Machine-learning estimates, not calculations

[estimated r2SCAN] θ-Al2O3, Mo_i in the +4 charge state: migration barrier = 1.6 eV
[estimated HSE06] monoclinic HfO2 (P21/c), nearest-neighbor pair of sulfur on the oxygen site and substitutional iron on the hafnium sublattice: neutral-state association energy = 1.97 eV